All results below come from a machine-learned surrogate that estimates what the named method would give; none is a calculation or measurement. Some random noise has been added.

Applied to the (Sr$_{Si}$ + Fe$_{Si}$) complex in Si, ML-estimated hybrid DFT (HSE06) gives the binding energy (positive if they attract) (between neutral defects) as 1.7 eV.
According to ML-estimated r²SCAN+rVV10, the work of separation (relaxed separated slabs minus the joined interface, per unit area, with the impurity on its preferred side) for Cd(0001) on SnO(001) (litharge structure) with 1.1e15 S atoms per square centimetre where the two meet (remark: this method failed a lab check: a work of adhesion's change between two substrates) equals about 0.4 J m⁻².
Using ML-estimated hybrid DFT (HSE06), we find that the association energy (neutral defects, isolated defects minus complex) for the Al_Si–N_Si pair in Si is 2.1 eV.
Note on the cadmium–hydrogen complex (CdSi–HSi) in zinc-blende SiGe (an ordered alloy): complex binding energy (neutral defects, > 0 is attractive) with ML-estimated hybrid DFT (HSE06) is about 1.2 eV.
